ML estimates for possibly hypothetical materials (not first-principles results)

According to ML-r2SCAN+rVV10 with HSE06 band edges, Aea2 Si2CN4(100) on P21/m Zn3Mo2O9(10-2) has a valence band step from Zn3Mo2O9 to Si2CN4 of 0.71 eV.
According to ML-r2SCAN+rVV10 with HSE06 band edges, the orthorhombic Cu3AsS4(010)/tetragonal HgCdTe2(112) [zincblende (110)] interface has a valence band step from HgCdTe2 to Cu3AsS4 of -0.16 eV.
At the ML-r2SCAN+rVV10 with HSE06 band edges level, P-4m2 AlInP2(100) [zincblende (110)] on P-3m1 BaMg2Sb2(10-11) shows a valence band step from BaMg2Sb2 to AlInP2 of -0.71 eV.
According to ML-r2SCAN+rVV10 with HSE06 band edges, the cubic cadmium sulfide (110)/tetragonal CdZnTe2(001) [zincblende (100)] interface has a valence band step from CdZnTe2 to CdS of -1.22 eV.